# A fitted model's guesses for possibly hypothetical materials

[ML-r2SCAN meta-GGA] YZr₆ScO₂ (111) surface (No. 221): E_surf = 1.6 J m-2